Rough figures, taken from calculations and perturbed at random

Compound	Case	Theory	Remark	Result
4H-SiC	C substituting for Si immediately neighbouring C at a site normally held by Si	approximate HSE06	-	+1/0 thermodynamic level (from VBM) 0.28 eV
monoclinic HfO2	O_i-O_i pair	approximate HSE06	O_i–O_i(0) is lower with its parts further apart	energy of the +1/0 transition above the valence band top 1.21 eV